Machine-learned estimates follow: all values approximate what the named method would give, and none is a calculation or measurement. Some random noise has been added.

For one Pd atom in place of a host Al atom as a nearest neighbour of a vacancy left by a missing O atom in θ-Al2O3, the ML-estimated HSE06 binding energy (drop in energy from two distant neutral defects to one neutral pair) is about 2.00 eV.
Evaluating the binding energy (drop in energy from two distant neutral defects to one neutral pair) for the nearest-neighbour pair of the Ni_Ge substitutional defect and the H interstitial in GeO2 (P3121) with ML-estimated HSE06 gives 4.39 eV.
Result for Br substituting for N as a nearest neighbour of a single Cu atom replacing Ga in GaN (P63mc), ML-estimated HSE06 level, pair dissociation energy (energy needed to split the neutral pair into isolated neutral defects): 4.1 eV.
What does ML-estimated HSE06 give for the binding energy (cost of moving the two defects far apart, all species neutral) of the nearest-neighbour pair of a single Ge atom replacing Zn and the Nb_Zn substitutional defect in ZnTe? 0.7 eV.
The ML-estimated HSE06 functional places the binding energy (neutral pair relative to its separate neutral parts, positive if bound) for a single Pd atom replacing Hf next to the H_i defect in hafnon, HfSiO4 at about 5.9 eV.
Within the ML-estimated HSE06 approximation, the neutral-pair binding energy (positive when the pair is more stable than its separate neutral parts) for a defect pair in bulk 2H-WS2 with the Ni-on-W substitution next to one N atom in an interstitial position takes the value 1.1 eV.
For the defect binding energy (pair and separate parts all uncharged, positive means bound) for one Mg atom in place of a host B atom adjacent to a single Ag interstitial in zinc-blende BAs, the ML-estimated HSE06 value is 3.9 eV.
ML-estimated HSE06 | a complex of Li on the W sublattice and Mo on the W sublattice at nearest-neighbour separation in monolayer WS2 | defect binding energy (pair and separate parts all uncharged, positive means bound) | 1.0 eV
For the pair binding energy of the nearest-neighbour configuration of the W_i defect and vanadium at an interstitial site in AlN (P63mc) (remark: all defects neutral), ML-estimated HSE06 yields 2.70 eV.
With ML-estimated HSE06, the pair binding energy for interstitial Cu and the Cr interstitial in adjacent positions in the GaP lattice (remark: all defects neutral) is 0.3 eV.
At the ML-estimated HSE06 level, the neutral binding energy (referenced to the two isolated neutral defects, positive if pairing is favoured) for 4H-SiC containing an extra Sc atom between lattice sites and In substituting for Si as nearest neighbours is 3.2 eV.
Q: What is the ML-estimated HSE06 defect-defect binding energy for the 1NN complex of the La_Al substitutional defect with the Sb-on-N substitution in AlN (P63mc) (remark: all defects neutral)? A: about -0.35 eV.
For reference, the ML-estimated HSE06 neutral-state binding energy for a complex of the Te_As substitutional defect and an extra Sc atom between lattice sites at nearest-neighbour separation in zinc-blende AlAs is 0.1 eV.
